ML estimates for real and hypothetical materials (not first-principles results):

With ML-r2SCAN+rVV10 with HSE06 band edges, we obtain for the interface between cadmium(0001) and ZrO2-terminated barium zirconate (001) an electron barrier of 1.56 eV.